compound & symmetry & system & functional & remark & result \\
\hline
cubic SrF$_{2}$ (110) with a monoclinic Al$_{2}$O$_{3}$ (100) overlayer, coincidence cell 3 & - & - & ML-r²SCAN+rVV10 with HSE06 band edges & - & valence band lineup (film measured from the substrate) 2.55 eV \\
monoclinic Ag$_{3}$S$_{2}$SbSe$_{2}$ & C2 & hydrogen interstitial defect & ML-HSE06 & further charges may be stable & trap level E$_{t}$ − E$_{v}$ (0/1-) 0.95 eV \\
Al$_{0.3125}$Ga$_{0.6875}$As/GaAs$_{0.5}$P$_{0.25}$Sb$_{0.25}$ heterojunction, strained to GaAs (001) & - & - & ML-HSE06 with spin–orbit coupling & this method failed a lab check & valence band lineup (first layer measured from the second layer) -0.45 eV \\
amorphous zirconium aluminum hafnium oxide (Al/(Zr+Al+Hf) = 0.28, Hf/(Zr+Al+Hf) = 0.11) & - & - & ML-r²SCAN+rVV10 & a learned potential made the glass & modulus of elasticity 145 GPa \\
monoclinic Ag$_{2}$O$_{3}$Pt & C2/m & - & ML-r2SCAN & - & estimated VBM–CBM gap 0.60 eV \\
hexagonal AgBi(20$\bar{2}$1) surface & P6$_{3}$/mmc & - & ML-r2SCAN & - & WF 4.19 eV \\
hexagonal MgB$_{2}$ (0001)/zircon-type HfSiO$_{4}$ (101) junction & - & - & ML-r²SCAN+rVV10 & this method failed a lab check & work of interfacial separation 1.54 J m⁻² \\
monoclinic Cu$_{2}$Li$_{3}$O$_{4}$(310) surface & C2/m & - & ML-r2SCAN & - & specific surface energy 0.57 J m⁻² \\
monoclinic CdGeNa$_{2}$O$_{4}$ & Pc & - & ML-r²SCAN+U & without LO-TO splitting & highest Γ-point phonon frequency 744 1/cm \\
orthorhombic Mg$_{2}$O$_{3}$Zn & Cmc2$_{1}$ & zinc-site iodine & an ML model of the study of a defect (r²SCAN, against HSE06's band edges, with one trapped carrier's self-interaction removed) & further charges may be stable & defect formation energy (DFE) with E$_{F}$ at the center of the band gap, under defect-favoring growth conditions 4.34 eV \\
two-layer Nb$_{3}$AsTe$_{6}$ slab & - & - & ML-r²SCAN+rVV10 & this method failed a lab check & interlayer separation energy 0.355 J m⁻² \\
V3Ge on Si(001), with segregated Se & - & - & ML-r2SCAN & - & interfacial energy γ 0.80 J m⁻² \\